non-crystalline silicon magnesium titanium oxide (Si0.6Mg0.31Ti0.09O1.69) by ML-r2SCAN (remark: a learned potential made the glass) -> predicted gap with tail states 3.20 eV
Ca6Y4Zn13Ga9Ge14 (P4mm) by ML-r2SCAN -> shear modulus 38.2 GPa
orthorhombic intermetallic Zr3Ir13 (No. 38), (001) slab by ML-RPBE -> adsorption energy of OH by RPBE -0.03 eV
a-Hf-Ti (48 at.% Ti, balance Hf) by ML-r2SCAN (remark: a learned potential made the glass) -> formation energy 0.11 eV/atom
orthorhombic Nb2Ge (niobium germanide) (No. 62), (210) slab by an ML model of the study of adsorption in HSE06 (starting from r2SCAN's structures) -> adsorption energy of H by HSE06 -1.22 eV
monoclinic RbNiNpSe3 (rubidium nickel neptunium selenide) (No. 11) by ML-r2SCAN+rVV10 -> shear modulus 17.6 GPa
Zr2Ga (I4/mcm), (110) surface by ML-r2SCAN -> surface energy 2.02 J/m2
amorphous Hf0.7Ta0.3O2.15 on InGaAs2 by ML-r2SCAN with hybrid band edges (remark: a learned potential made the glass; this method failed a lab check) -> electron barrier 2.56 eV